Machine-learning estimates, not calculations

{"compound": "4H-SiC", "system": "first-neighbour pair formed by a single Cl atom replacing C and the Co interstitial", "method": "ML-estimated HSE06", "charge-conserving binding energy for Cl_C(+1) + Co_i(+1) → Cl_C–Co_i(+2) [eV]": 0.8}
{"compound": "monoclinic HfO2", "system": "nearest-neighbour configuration of the Li interstitial and an extra Cu atom between lattice sites", "method": "ML-predicted HSE06", "Fermi-level-dependent binding energy at mid-gap [eV]": 0.01}
{"compound": "wurtzite ZnO", "system": "B on Zn's site next to P on Zn's site", "method": "ML-estimated HSE06", "neutral binding energy [eV]": 0.06}
{"compound": "beta-Ga2O3", "space_group": "C2/m", "system": "S on O's site next to Sc on Ga's site", "method": "ML-HSE06", "fixed-charge binding energy for S_O(+4) + Sc_Ga(0) + h⁺ → S_O–Sc_Ga(+5) [eV]": 0.24}
{"compound": "wurtzite GaN", "system": "substitutional Zn on the Ga sublattice next to a Zr atom occupying a Ga site", "method": "estimated HSE06", "neutral-state association energy [eV]": 3.43}
{"compound": "beta-Si3N4", "system": "Ga on the Si sublattice directly beside substitutional Li on the Si site", "method": "ML-predicted HSE06", "binding energy (positive if they attract) (Ga_Si(-1) + Li_Si(-3) → Ga_Si–Li_Si(-4)) [eV]": -1.84}
{"compound": "cubic diamond (C)", "system": "Zn at a site normally held by C in the first coordination shell of a single Mn interstitial", "method": "ML-predicted HSE06", "E_B (neutral) [eV]": 6.69}
{"compound": "c-In2O3", "system": "extra Co atom between lattice sites as a nearest neighbour of substitutional Ca on the In site", "method": "surrogate HSE06", "charge-conserving binding energy for Ca_In(-1) + Co_i(+3) → Ca_In–Co_i(+2) [eV]": 1.72}
{"compound": "θ-Al2O3", "system": "one S atom in place of a host O atom next to the C-on-Al substitution", "method": "estimated HSE06", "fixed-charge binding energy for C_Al(+2) + S_O(+2) → C_Al–S_O(+4) [eV]": 0.78}
{"compound": "anatase TiO2", "system": "K_Ti-Nb_Ti pair", "method": "surrogate HSE06", "charge-neutral pair binding energy [eV]": 2.65}
{"compound": "zinc-blende GaAs", "system": "nearest-neighbor pair of a Li interstitial and K on the Ga site", "method": "ML-estimated HSE06", "energy gain upon K_Ga(-1) + Li_i(+1) → K_Ga–Li_i(0) [eV]": 0.62}
{"compound": "tetragonal GeO2", "system": "N on O's site next to Sr on Ge's site", "method": "estimated HSE06", "reaction energy gain for N_O(-1) + Sr_Ge(-2) → N_O–Sr_Ge(-3) [eV]": -1.4}
{"compound": "monoclinic ZrO2", "system": "interstitial K atom immediately neighbouring Ga at a site normally held by Zr", "method": "ML-estimated HSE06", "binding energy of the pair in charge state +1 [eV]": 0.65}
{"compound": "HfZrO4", "space_group": "Pc", "system": "copper atom occupying a zirconium site next to hafnium in place of one oxygen atom, an ordered alloy", "method": "ML-estimated HSE06", "binding energy for Cu_Zr(-3) + Hf_O(+2) → Cu_Zr–Hf_O(-1) [eV]": 3.36}
{"compound": "rhombohedral perovskite LaAlO3", "system": "nearest-neighbor pair of a Co atom at an interstitial site and Nb replacing an Al atom", "method": "ML-predicted HSE06", "pair binding energy at total charge +4 [eV]": -0.55}
{"compound": "2H-MoS2", "space_group": "P63/mmc", "system": "extra, interstitial C atom next to a K atom at an interstitial site", "method": "ML-estimated HSE06", "fixed-charge binding energy (q = -1) [eV]": 0.83}
{"compound": "zinc-blende ZnS", "system": "B_Zn-N_S pair", "method": "surrogate HSE06", "binding energy of the complex formed via B_Zn(+1) + N_S(-1) → B_Zn–N_S(0) [eV]": 0.85}
{"compound": "zinc-blende InP", "system": "Si on the In site next to substitutional Y on the In sublattice", "method": "ML-predicted HSE06", "neutral-state association energy [eV]": 0.07}
{"compound": "hexagonal La2O3", "system": "nearest-neighbor pair of a C_i interstitial and an Al atom occupying a La site", "method": "estimated HSE06", "charge-conserving binding energy for Al_La(0) + C_i(+2) → Al_La–C_i(+2) [eV]": 1.54}
{"compound": "diamond cubic Si", "space_group": "Fd-3m", "system": "Pd on Si's site next to interstitial vanadium (V, which isn't a vacancy)", "method": "ML-predicted hybrid DFT (HSE06)", "association energy for (Pd_Si–vanadium_i)⁰ from Pd_Si⁻¹ + vanadium_i⁺¹ (positive = bound) [eV]": 1.47}
{"compound": "h-BN", "space_group": "P63/mmc", "system": "Ge at a site normally held by B next to F at an interstitial site", "method": "ML-predicted HSE06", "binding energy evaluated at mid-gap [eV]": 2.06}
{"compound": "zinc-blende SiGe", "system": "cadmium atom occupying a silicon site beside aluminum at a silicon site, an ordered alloy", "method": "ML-HSE06", "binding energy (positive if they attract) (between neutral defects) [eV]": 0.18}
{"compound": "bulk 2H-WS2", "system": "K-on-W substitution with an interstitial Li atom as its nearest neighbour", "method": "ML-HSE06", "E_B (neutral) [eV]": 2.1}
{"compound": "cubic Sc2O3", "space_group": "Ia-3", "system": "Mg on the Sc sublattice next to substitutional As on the Sc site", "method": "ML-predicted HSE06", "pair binding energy (As_Sc(-2) + Mg_Sc(-1) → As_Sc–Mg_Sc(-3)) [eV]": -0.23}